# Approximate values from a learned model for possibly hypothetical materials (not calculations)

Calculations on Hf4AgIn in Cmmm with ML-r2SCAN yield a plasma frequency of 3.49 eV.
With ML-r2SCAN, we obtain for an YTaO4(001) slab in I4_1/a an ionization energy of 7.63 eV.
Calculations on a Nd2Ti2Al2Ni3Bi7(10-14) slab in R-3m with ML-r²SCAN+rVV10 yield a surface energy of 0.91 J/m².
Calculations on amorphous SnO2-HfO2 (35 mol% HfO2, balance SnO2) with ML-r²SCAN+rVV10 (remark: a learned potential made the glass) yield a Young's modulus of 135 GPa.
With ML-r²SCAN+rVV10 with HSE06 band edges, we obtain for Al4SiC4(10-10) on a BeSe(110) substrate a valence offset (film less substrate) of 0.70 eV.
Calculations on LaScO3/CaHfxTi1−xO3 (x = 0.5) grown on Ba0.5Pb0.5SnO3(001) with an ML model of a dielectric-dependent hybrid + SOC (remark: this method failed a lab check) yield an electron barrier from the first layer into the second of -1.66 eV.
Calculations on GeSn2Br6 in C2/c with ML-r²SCAN+rVV10 yield a predicted band gap of 2.55 eV.
With ML-r2SCAN, we obtain for a Rh3W/a-HfO2 gate stack (remark: a learned potential made the glass) a unrelaxed work of separation of 1.81 J/m².
With ML-r2SCAN, we obtain for Nd3NbC2O2 in P4/mmm (remark: 4f levels left out) a predicted band gap of 0.00 eV.
With an ML model of a dielectric-dependent hybrid + SOC, we obtain for PbTixGe1−xO3 (x = 0.25)/LaScO3 grown on KSbO3(001) (remark: this method failed a lab check) a hole barrier from the first layer into the second of 0.85 eV.
Calculations on Ta2Nb5Ga3Sn5W in P3m1 with ML-r²SCAN+rVV10 yield a predicted band gap of 0.00 eV.
Calculations on amorphous SnO2-ZnO-HfO2 (24 mol% ZnO and 3 mol% HfO2, balance SnO2) with ML-r²SCAN+rVV10 (remark: a learned potential made the glass) yield a formation energy of -1.78 eV/atom.
Calculations on Sr2Sc2Mn3Si10Pd4Au in Cm with ML-r2SCAN yield a bulk modulus of 102 GPa.
Calculations on AuAlO2 in P41212 with ML-HSE06 yield a formation energy of -1.86 eV per atom.
With ML-r2SCAN, we obtain for AlZn5Pb7 in C2/m a plasma frequency of 5.31 eV.
With ML-r2SCAN, we obtain for Sc3B4Se in P-6m2 a plasma frequency of 3.65 eV.
With ML-r2SCAN, we obtain for La4NaS3 in Pm-3m a phonon-limited resistivity at 300 K of 36.4 μΩ cm.
With ML-r²SCAN+rVV10, we obtain for a La3VBi5(11-22) slab in P6_3/mcm a work function of 3.77 eV.
Calculations on Mg3Ta2MnVO10 in Cmmm with ML-r²SCAN+rVV10 yield a formation energy of -2.90 eV per atom.
With ML-r²SCAN and r²SCAN+rVV10, we obtain for NaHfVCdSbS6 in C2/c an electronic permittivity of 8.5.
Calculations on the CdS(0001)–TiSb interface with ML-r2SCAN yield an interface energy of -0.26 J/m².
Calculations on amorphous Si49La40Al11 oxide with ML-HSE06 (remark: a learned potential made the glass) yield a predicted gap with tail states of 5.74 eV.
With ML-r²SCAN+rVV10, we obtain for ML PtS2/Mo(111) a unrelaxed work of separation of 4.37 J/m².
Calculations on La2YAg5 in I4/mmm with ML-r²SCAN, quasi-harmonic to first order yield a mean linear thermal expansion at 300 K by r2SCAN of 15.4 10⁻⁶/K.
With ML-DD-RSH-CAM with spin-orbit coupling, we obtain for ordered Ag2Se0.5S0.5 in P4mm a predicted band gap of 1.71 eV.
Calculations on ZnHfSb2 in I-42d (temperature: 300) with ML-r2SCAN yield a mean lattice thermal conductivity with one isotope of each element at 300 K by the Boltzmann equation in r2SCAN of 4.0 W/(m K).
With ML-HSE06, we obtain for Cs2Ag2SeS in P21/m a predicted band gap of 2.75 eV.
With ML-r2SCAN, we obtain for Pd in the Ti matrix (T = 650 K) a free energy of segregation to grain boundaries of -0.32 eV.
With ML-r2SCAN, we obtain for AgAu5Zn in P4/mmm a plasma frequency of 7.87 eV.
Calculations on a SrPtGe3(101) slab in I4mm with ML-RPBE yield an adsorption energy of H by RPBE of -0.08 eV.
With ML-r²SCAN+rVV10, we obtain for the (11-20) surface of TlGaP2 in R3m an ionization energy of 5.09 eV.
With ML-r2SCAN, we obtain for Ca4PdZn3 in Pm a shear modulus of 15.7 GPa.